# Approximate values from a learned model (not first-principles results)

Ba3Ca3Sc2Co2O12 in R-3c, no. 167 by ML-r²SCAN+U (remark: without LO-TO splitting) → highest zone-center phonon frequency 670 cm⁻¹
HgSb2O6 in P-31m, no. 162 by ML-r2SCAN meta-GGA (remark: without LO-TO splitting) → highest zone-center phonon frequency 662 cm⁻¹
RhSnS in Pbca by ML-r²SCAN+rVV10 (remark: without LO-TO splitting) → highest zone-center phonon frequency 377 cm⁻¹
RbH2PO3S in Cm, no. 8 by ML-r2SCAN meta-GGA (remark: without LO-TO splitting) → highest zone-center phonon frequency 2797 cm⁻¹
CrGa3CO4F3 in Pnma by ML-r2SCAN meta-GGA (remark: without LO-TO splitting) → highest zone-center phonon frequency 1324 cm⁻¹
YPO4 in C2221 by ML-r2SCAN meta-GGA (remark: without LO-TO splitting) → highest zone-center phonon frequency 1117 cm⁻¹
BaSnF6 in R-3m, no. 166 by ML-r²SCAN+rVV10 (remark: without LO-TO splitting) → highest zone-center phonon frequency 596 cm⁻¹
Sc3GaO6 in Cmc21 by ML-HSE06 hybrid DFT (remark: without LO-TO splitting) → highest zone-center phonon frequency 726 cm⁻¹